Surrogate-model predictions

Crystal, Symmetry, Case, Functional, Remark, Result
4H-SiC, P63mc, P_Si-V_Si pair, ML-estimated HSE06, shallow levels aren't counted, E_C − ε(0/-1) 1.29 eV
silicon, -, complex of B on the Si sublattice and a single Pd atom replacing Si at nearest-neighbour separation, ML-predicted HSE06, shallow levels aren't counted, transition level below conduction band (+1/0) 0.83 eV
zinc-blende InP, -, substitutional hafnium on the indium sublattice paired with oxygen replacing a phosphorus atom, ML-predicted HSE06, shallow levels aren't counted, transition level below conduction band (+2/+1) 0.58 eV
monoclinic ZrO2, P21/c, Ge_Zr-Te_O complex, surrogate HSE06, shallow levels aren't counted, +6/+4 thermodynamic level below the CBM 4.67 eV
rock-salt MgO, -, nearest-neighbor pair of lanthanum in place of one magnesium atom and hafnium in place of one magnesium atom, ML-HSE06, shallow levels aren't counted, energy of the +2/+1 transition below the conduction band bottom 1.41 eV
wurtzite AlN, -, "nearest-neighbor pair of an extra, interstitial Ni atom and S in place of one N atom", ML-predicted HSE06, shallow levels aren't counted, energy of the +1/0 transition below the conduction band bottom 0.74 eV
α-Al2O3, -, Sb in place of one Al atom next to a Ni interstitial, surrogate HSE06, shallow levels aren't counted, charge transition level (+2/+1) below the conduction band minimum 3.67 eV
β-Si3N4, -, substitutional Nb on the Si site as a nearest neighbour of Ta on the Si sublattice, ML-predicted HSE06, shallow levels aren't counted, transition level below conduction band (+1/0) 2.6 eV
monoclinic HfO2, -, interstitial N next to interstitial N, ML-predicted HSE06, shallow levels aren't counted, distance of the 0/-2 level below the conduction band 2.51 eV
cubic Sc2O3, Ia-3, complex of one N atom in place of a host O atom and a single Na atom replacing Sc at nearest-neighbour separation, surrogate HSE06, shallow levels aren't counted, charge transition level (+2/0) below the conduction band minimum 3.71 eV
bulk 2H-WSe2, -, C on W's site next to Ti on W's site, ML-estimated HSE06, shallow levels aren't counted, charge transition level (0/-1) below the conduction band minimum 1.3 eV
wurtzite GaN, -, "nearest-neighbor pair of an extra, interstitial Cu atom and a Be atom occupying a Ga site", estimated HSE06, shallow levels aren't counted, +1/0 level below the conduction band minimum 1.86 eV